I41/a CaWO4(001) on P4/nmm LaCuOSe(102) | ML-r²SCAN+rVV10 (remark: this method failed a lab check) | work of separation W_sep: 0.77 J/m^2
Fm-3m Pt(100)/Fd-3m C(110) | ML-r²SCAN+rVV10 (remark: this method failed a lab check) | work of separation W_sep: 5.13 J/m^2
F-43m YNiSb(110) on P6/mmm NbB2(11-20), fit 3 | ML-r²SCAN+rVV10 (remark: this method failed a lab check) | work of separation W_sep: 2.77 J/m^2
Pnma MoO3(100)/I4/mmm Ba2ZrO4(001) | ML-r²SCAN+rVV10 (remark: this method failed a lab check) | work of separation W_sep: 0.52 J/m^2
Fm-3m ScB12(110)/C2/c Ta2O5(100) | ML-r²SCAN+rVV10 (remark: this method failed a lab check) | work of separation W_sep: 1.88 J/m^2
I4/mmm Ba2ZnN2(001)/P4/nmm NdSF(001), coincidence cell 2 | ML-r²SCAN+rVV10 (remark: this method failed a lab check) | work of separation W_sep: 0.62 J/m^2
Im-3m Li(110)/P63/mmc Zr2InN(0001) | ML-r²SCAN+rVV10 (remark: this method failed a lab check) | work of separation W_sep: 2.02 J/m^2
P6422 TaSi2(10-10) on P-3m1 TiTe2(0001) | ML-r²SCAN+rVV10 (remark: this method failed a lab check) | work of separation W_sep: 1.28 J/m^2
Pbcn W2C(010) on I41/amd Mg2NF(101) | ML-r²SCAN+rVV10 (remark: this method failed a lab check) | work of separation W_sep: 2.22 J/m^2
Pbcn BiVO4(010)/R-3 CaSnO3(0001) | ML-r²SCAN+rVV10 (remark: this method failed a lab check) | work of separation W_sep: 0.61 J/m^2
Fm-3m TiN(100) on P21/c Ca3WO6(001), fit 4 | ML-r²SCAN+rVV10 (remark: this method failed a lab check) | work of separation W_sep: 1.65 J/m^2
I4/mcm Ta2Ni(110)/C2/c Cu6Sn5(001) | ML-r²SCAN+rVV10 (remark: this method failed a lab check) | work of separation W_sep: 3.89 J/m^2
P21/m TaSe3(001)/P4/mmm CoPt(001) | ML-r²SCAN+rVV10 (remark: this method failed a lab check) | work of separation W_sep: 1.95 J/m^2
P-3m1 BaMg2As2(10-11)/Cmcm CaAg(111), coincidence cell 3 | ML-r²SCAN+rVV10 (remark: this method failed a lab check) | work of separation W_sep: 1.00 J/m^2
Fm-3m Au(111)/P63/mmc MnBi(10-11) | ML-r²SCAN+rVV10 (remark: this method failed a lab check) | work of separation W_sep: 1.93 J/m^2
P21/m TiS3(001)/P-1 HfZrO4(001) [baddeleyite (001)] | ML-r²SCAN+rVV10 (remark: this method failed a lab check) | work of separation W_sep: 0.44 J/m^2